Machine-learning estimates, not calculations

According to ML-predicted r2SCAN+rVV10, CoSi2(110) grown on CdTe(110) (remark: this method failed a lab check: work of separation) has a work of separation of 1.05 J/m².
According to ML-predicted r2SCAN+rVV10, TiRu(110) grown on NiB(111) has a work of separation of 4.49 J/m².
At the ML-predicted r2SCAN+rVV10 level, Pd3B(001) grown on Re(10-11) shows a work of separation of 4.6 J/m².
At the ML-predicted r2SCAN+rVV10 level, WC(10-10) grown on MnGa(001) shows a work of separation of 5.52 J/m².
According to ML-predicted r2SCAN+rVV10, hexagonal GaN(0001)B grown on ZnO(0001)A has a work of separation of 5.1 J/m².
According to ML-predicted r2SCAN+rVV10, ScAl3(111) grown on CaSe(100) (remark: this method failed a lab check: work of separation) has a work of separation of 0.63 J/m².
According to ML-predicted r2SCAN+rVV10, I4/mmm Y2BiO2(001) on P4mm BaTiO3(100) (remark: this method failed a lab check: work of separation) has a work of separation of 2.79 J/m².
According to ML-predicted r2SCAN+rVV10, Ta(100) grown on cubic C(100) (remark: this method failed a lab check: work of separation) has a work of separation of 6.14 J/m².
According to ML-predicted r2SCAN+rVV10, Pnma Sr2Sn(100) on Pnma YScO3(110) has a work of separation of 1.64 J/m².
According to ML-predicted r2SCAN+rVV10, Ni2In3(10-10) grown on Ru(10-11) has a work of separation of 3.57 J/m².
At the ML-predicted r2SCAN+rVV10 level, Pm-3m SrTiO3(100) on I-4 ZnGa2Se4(001) shows a work of separation of 1.22 J/m².
At the ML-predicted r2SCAN+rVV10 level, Cu(100) grown on Nb3Ge(110) shows a work of separation of 3.94 J/m².
At the ML-predicted r2SCAN+rVV10 level, P63/mmc Pr(0001) on R-3c Al2O3(0001) (remark: this method failed a lab check: work of separation) shows a work of separation of 1.93 J/m².
At the ML-predicted r2SCAN+rVV10 level, FePt(001) grown on PtS(101) (remark: this method failed a lab check: work of separation) shows a work of separation of 2.77 J/m².
According to ML-predicted r2SCAN+rVV10, TiIr3(111) grown on CaO2H2(0001) (remark: this method failed a lab check: work of separation) has a work of separation of 0.6 J/m².
At the ML-predicted r2SCAN+rVV10 level, Ti3AlC(100) grown on Li2CeP2(0001) (remark: this method failed a lab check: work of separation) shows a work of separation of 1.44 J/m².
According to ML-predicted r2SCAN+rVV10, Os(10-11) grown on TaC(100) has a work of separation of 3.89 J/m².
According to ML-predicted r2SCAN+rVV10, LuIr2(110) grown on Ti2AlC(0001) has a work of separation of 5 J/m².
According to ML-predicted r2SCAN+rVV10, Li2Se(110) grown on LaYO3(110) has a work of separation of 0.75 J/m².
According to ML-predicted r2SCAN+rVV10, Fm-3m Cu(100) on Pm-3m SrHg(100) has a work of separation of 2.08 J/m².
According to ML-predicted r2SCAN+rVV10, PdSb2(100) grown on LaBr3(11-20) (remark: this method failed a lab check: work of separation) has a work of separation of 0.26 J/m².
At the ML-predicted r2SCAN+rVV10 level, Fm-3m Cs2PbCl6(110) on Pnma Ca2Si(011) shows a work of separation of 2.04 J/m².
According to ML-predicted r2SCAN+rVV10, AlTi4N3(0001) grown on PtCoO2(0001) has a work of separation of 7.89 J/m².
At the ML-predicted r2SCAN+rVV10 level, BiFeO3(11-20) grown on Si3Ge(112) [diamond structure (110)] shows a work of separation of 2.58 J/m².